compound	symmetry	theory	result
trigonal Be1 Ge1 Na2 S2	P3m1	ML-DFT (r2SCAN)	average electron effective mass 0.40 m_e
cubic Ag3 Ge2 P6 Sn3	I-43m	ML-HSE06+D3	predicted E_gap 0.70 eV